A fitted model's guesses for materials that may not exist (not simulated directly).

When MgGe2O5 in Cmce is calculated with ML-r²SCAN, the zero point energy is 79 meV/atom.
We ran ML-r²SCAN on ordered ZnTe<sub>0.25</sub>Se<sub>0.5</sub>S<sub>0.25</sub> in I-42m and found that its zero point energy is 29.8 meV/atom.
When Fe<sub>3</sub>YO<sub>6</sub> in P-1 is calculated with ML-r²SCAN, the zero point energy is 65.4 meV/atom.
We ran ML-r²SCAN on NiGaF6 in P312 and found that its zero point energy is 58.0 meV/atom.
When CrYF<sub>6</sub> in Fm-3m is calculated with ML-r2SCAN+U, the zero point energy is 52.8 meV/atom.
When Sn<sub>2</sub>InSc<sub>3</sub>S<sub>8</sub> in C2/m is calculated with ML-r2SCAN+rVV10, the zero point energy is 35.4 meV/atom.
We ran ML-r²SCAN on Ca<sub>3</sub>GeO<sub>5</sub> in P6<sub>3</sub>mc and found that its zero point energy is 62.3 meV/atom.
We ran ML-r2SCAN+U on W<sub>2</sub>Mn<sub>2</sub>InSr<sub>3</sub>O<sub>12</sub> in P1 and found that its zero point energy is 57.8 meV/atom.
When VCO(PO4)2 in P4/ncc is calculated with ML-r2SCAN+U, the zero point energy is 106 meV/atom.
When PdMn<sub>3</sub>C in Pm-3m is calculated with ML-r²SCAN, the zero point energy is 47.0 meV/atom.
When AuPF<sub>3</sub> in C2/c is calculated with ML-r2SCAN+rVV10, the zero point energy is 56.5 meV/atom.
When Sr2CeTe4 in Pbam is calculated with ML-r²SCAN, the zero point energy is 17.4 meV/atom.
We ran ML-r2SCAN+rVV10 on Mg<sub>3</sub>Sr<sub>3</sub>Te<sub>4</sub>O<sub>2</sub> in C2/m and found that its zero point energy is 32.9 meV/atom.
We ran ML-r²SCAN on CaSr3Sn2 in P-1 and found that its zero point energy is 18.3 meV/atom.
When ReNd<sub>3</sub>O<sub>7</sub> in Cmcm is calculated with ML-r²SCAN, the zero point energy is 58.0 meV/atom.
When Ga<sub>2</sub>BaSiTe<sub>6</sub> in P1 is calculated with ML-r²SCAN, the zero point energy is 23.4 meV/atom.
We ran ML-r²SCAN on VSr<sub>2</sub>N<sub>3</sub> in C2/c and found that its zero point energy is 62.9 meV/atom.
When MnNiSbO<sub>6</sub> in P-31c is calculated with ML-r2SCAN+U, the zero point energy is 71.8 meV/atom.
When CoZn<sub>5</sub>MgSO<sub>10</sub> in Pc is calculated with ML-r²SCAN, the zero point energy is 71.1 meV/atom.
When SnLa<sub>2</sub>Si<sub>2</sub> in P4/mbm is calculated with ML-r²SCAN, the zero point energy is 27.9 meV/atom.
We ran ML-r²SCAN on Ti5Al3Ir in P63/mcm and found that its zero point energy is 41.3 meV/atom.
We ran ML-r²SCAN on Zn<sub>2</sub>Tl<sub>3</sub>CsO<sub>4</sub> in P1 and found that its zero point energy is 37.0 meV/atom.
We ran ML-r²SCAN on TaGaZn<sub>2</sub>N<sub>4</sub> in Pmn2<sub>1</sub> and found that its zero point energy is 69.6 meV/atom.
We ran ML-r²SCAN on PdBa<sub>3</sub>NaO<sub>6</sub> in R-3c and found that its zero point energy is 47.5 meV/atom.